monoclinic FeKO8S2 (C2/m)
functional: ML-r²SCAN+U and HSE06
ion-clamped dielectric constant: 2.7

tetragonal S4W2Zn (P4/nmm)
functional: ML-DFT-r2SCAN
r2SCAN high-frequency relative permittivity: 10

monoclinic Hg2Te3Zn (Cc)
functional: ML-DFT-HSE06
ion-clamped dielectric constant: 10

Zn5Te5Se6 (P-4m2)
functional: ML-r²SCAN and r²SCAN+rVV10
ion-clamped dielectric constant: 10

monoclinic BiHf2Rh2Sb (Pm)
functional: ML-DFT-r2SCAN
r2SCAN high-frequency relative permittivity: 16

tetragonal CaCdO10Zn8 (P4bm)
functional: ML-DFT-r2SCAN
ion-clamped dielectric constant: 4.4

orthorhombic perovskite InNdO3
functional: ML-DFT-r2SCAN
ion-clamped dielectric constant: 4.4

YTiO3Br (C2/m)
functional: ML-DFT-r2SCAN
r2SCAN high-frequency relative permittivity: 4.4

rhombohedral Ba4S6Zr (R-3c)
functional: ML-r²SCAN and r²SCAN+rVV10
ion-clamped dielectric constant: 5.5

cubic C2N2 (Pa-3)
functional: ML-DFT-r2SCAN
ion-clamped dielectric constant: 2.5

Rb2SnSi3O9 (P63/m)
functional: ML-DFT-HSE06
ion-clamped dielectric constant: 2.6

rhombohedral BaO2Pd (R-3m)
functional: ML-DFT-HSE06
ion-clamped dielectric constant: 4.4

Ba4CaTeO8 (Cmmm)
functional: ML-DFT-r2SCAN
r2SCAN high-frequency relative permittivity: 3.8

AuZn2AlSe4 (I-42m)
functional: ML-DFT-r2SCAN
r2SCAN high-frequency relative permittivity: 7.1

orthorhombic Bi3GaO6 (Cmc2_1)
functional: ML-r²SCANh
ion-clamped dielectric constant: 5.3

SbCdSiS4 (P4/nnc)
functional: ML-DFT-r2SCAN
ion-clamped dielectric constant: 6.4

rhombohedral Ag3ITe (R3)
functional: ML-DFT-r2SCAN
ion-clamped dielectric constant: 8

Na3B5O9·H2O (Pca21)
functional: ML-DFT-HSE06
ion-clamped dielectric constant: 2.3

orthorhombic AgAlCuFr2Te6Ti (Pna2_1)
functional: ML-DFT-r2SCAN
r2SCAN high-frequency relative permittivity: 7.7

monoclinic LaLiO3Zn (Cc)
functional: ML-DFT-r2SCAN
r2SCAN high-frequency relative permittivity: 4.1

K2Pd3S4 (Fmmm)
functional: ML-HSE06, on the structure from r²SCAN+rVV10
optical dielectric constant ε∞ calculated with HSE06: 6.0

triclinic In3O6Y (P1)
functional: ML-DFT-r2SCAN
r2SCAN high-frequency relative permittivity: 4.3

cubic BiCoZr (F-43m)
functional: ML-DFT-r2SCAN
r2SCAN high-frequency relative permittivity: 19

orthorhombic F4LuRb (Pnma)
functional: ML-DFT-r2SCAN
ion-clamped dielectric constant: 2.2

hexagonal H9K2Re (P-62m)
functional: ML-DFT-HSE06
ion-clamped dielectric constant: 2.7

trigonal CdGeHfO5 (P321)
functional: ML-DFT-r2SCAN
r2SCAN high-frequency relative permittivity: 3.9

Be27TeS26 (F-43m)
functional: ML-r²SCAN and r²SCAN+rVV10
ion-clamped dielectric constant: 5.0

monoclinic F8SnY2 (C2/m)
functional: ML-DFT-HSE06
ion-clamped dielectric constant: 2.7

orthorhombic MgO4Sr3 (Pnma)
functional: ML-r²SCANh
ion-clamped dielectric constant: 3.3

tetragonal Ra3S7Zr2 (I4/mmm)
functional: ML-DFT-r2SCAN
ion-clamped dielectric constant: 7.0

cubic F6YYb (Pm-3m)
functional: ML-DFT-r2SCAN
ion-clamped dielectric constant: 2.1

cubic F6PbZn (Fm-3m)
functional: ML-PBE0
ion-clamped dielectric constant: 2.2